{"compound": "Cs2K2ZnAl3Si4", "space_group": "Cmm2", "method": "ML-DFT-r2SCAN", "plasma energy ħω_p [eV]": 2.33}